# Properties predicted by machine learning for materials that may not exist

compound & symmetry & theory & bulk modulus [GPa] \\
\hline
Y3InN4 & Pm-3m & ML-r2SCAN meta-GGA & 167 \\
La2CoCrO6 & P21/c & ML-r2SCAN+U & 188 \\
ZrCrB2 & P21/m & ML-r2SCAN meta-GGA & 206 \\
Li₄CaCr₃O₁₂ & Ia-3 & ML-r2SCAN meta-GGA & 57 \\
PdZn₂Au₂ & P-1 & ML-r2SCAN meta-GGA & 140 \\
Zr₃Co₂NiAl₃ & P-62m & ML-r2SCAN meta-GGA & 142 \\
ZrTi₂Sb & P4₂/mmc & ML-r2SCAN meta-GGA & 112 \\
Ni3Sr & P4/nmm & ML-r2SCAN meta-GGA & 67 \\